| Formula | Functional | Remark | Energy of formation per atom [eV per atom] |
|---|---|---|---|
| glassy GeAsS (atomic ratio Ge:As:S = 21:21:58) | ML-r²SCAN+D3 | a learned potential made the glass | -0.18 |
| glassy Ge26.6Ta3.7Sc3O66.8 | ML-r2SCAN | a learned potential made the glass | -2.31 |
| glassy GeSiSbTe (atomic ratio Ge:Si:Sb:Te = 15:8:29:48) | ML-r²SCAN+D3 | a learned potential made the glass | 0.05 |
| glassy GeSiSb (atomic ratio Ge:Si:Sb = 31:58:11) | ML-r²SCAN+D3 | a learned potential made the glass | -0.27 |
| glassy Mg18.4Al14.2Ti5.9Si3.3O58.2 | ML-r2SCAN | a learned potential made the glass | -3.02 |
| amorphous Sc22Sb5S73 | ML-r²SCAN+D3 | a learned potential made the glass | -0.74 |
| amorphous Mg65S35 oxynitride with 39% N | ML-r2SCAN | a learned potential made the glass | -1.99 |
| glassy Si–Y–O–N (30.7 at.% Si, 5.4 at.% Y, 52.4 at.% O and 11.5 at.% N) | ML-r2SCAN | a learned potential made the glass | -2.64 |
| amorphous Ta43La22Si20Mg15 oxide | ML-r2SCAN | a learned potential made the glass | -3.15 |
| glassy Al–Si–Ta–O–N (15.6 at.% Al, 15.2 at.% Si, 6.3 at.% Ta, 49.7 at.% O and 13.2 at.% N) | ML-r2SCAN | a learned potential made the glass | -2.54 |
| glassy GaSiSbSe (atomic ratio Ga:Si:Sb:Se = 16:6:19:59) | ML-r²SCAN+D3 | a learned potential made the glass | -0.39 |
| glassy GeSiAsSe (atomic ratio Ge:Si:As:Se = 13:13:27:47) | ML-r²SCAN+D3 | a learned potential made the glass | -0.15 |
| glassy Ti18.8La8.1Ta6.7O66.4 | ML-r2SCAN | a learned potential made the glass | -3.01 |
| amorphous Si53Al27Ta20 oxynitride with 33% N | ML-r2SCAN | a learned potential made the glass | -2.26 |
| glassy Si28.8La5.5O65.8 | ML-r2SCAN | a learned potential made the glass | -3.04 |
| glassy GeTeSeS (atomic ratio Ge:Te:Se:S = 20:28:17:35) | ML-r²SCAN+D3 | a learned potential made the glass | -0.11 |
| glassy SiAsSeS (atomic ratio Si:As:Se:S = 12:36:13:39) | ML-r²SCAN+D3 | a learned potential made the glass | -0.21 |
| glassy Si14.8Al13.7Sc8.5O63 | ML-r2SCAN | a learned potential made the glass | -3.15 |
| glassy Si26.7Al4.5Y3.5O65.3 | ML-r2SCAN | a learned potential made the glass | -3.02 |
| glassy GeAsTeS (atomic ratio Ge:As:Te:S = 23:28:35:14) | ML-r²SCAN+D3 | a learned potential made the glass | 0.03 |
| glassy SiSbSe (atomic ratio Si:Sb:Se = 6:3:91) | ML-r²SCAN+D3 | a learned potential made the glass | 0.00 |
| glassy GeSiAsTe (atomic ratio Ge:Si:As:Te = 17:11:21:51) | ML-r²SCAN+D3 | a learned potential made the glass | 0.07 |
| amorphous Sr53Si40Y7 oxynitride with 20% N | ML-r2SCAN | a learned potential made the glass | -2.80 |
| amorphous As77La23 oxide | ML-r2SCAN | a learned potential made the glass | -2.22 |
| glassy GaSiTeSe (atomic ratio Ga:Si:Te:Se = 4:16:7:73) | ML-r²SCAN+D3 | a learned potential made the glass | -0.21 |
| glassy GeAsTeSe (atomic ratio Ge:As:Te:Se = 30:38:7:25) | ML-r²SCAN+D3 | a learned potential made the glass | 0.00 |
| amorphous Te70La30 oxynitride with 21% N | ML-r2SCAN | a learned potential made the glass | -1.76 |
| glassy As4SbSe5 | ML-r²SCAN+D3 | a learned potential made the glass | -0.03 |
| glassy GaSiAs (atomic ratio Ga:Si:As = 20:72:8) | ML-r²SCAN+D3 | a learned potential made the glass | -0.46 |
| amorphous Sb12Ge13As7Te68 | ML-r²SCAN+D3 | a learned potential made the glass | 0.06 |
| glassy Si18.1Ta6.9Mg5.6Al4.2O65.3 | ML-r2SCAN | a learned potential made the glass | -2.94 |
| glassy Te28.8Sc5.5O65.8 | ML-r2SCAN | a learned potential made the glass | -1.70 |